Surrogate-model predictions

With ML-estimated HSE06, we obtain for the nearest-neighbour pair of Sr on the B sublattice and the As vacancy in c-BAs (remark: shallow levels aren't counted) a (+1/0) level measured from the valence band maximum of 0.47 eV.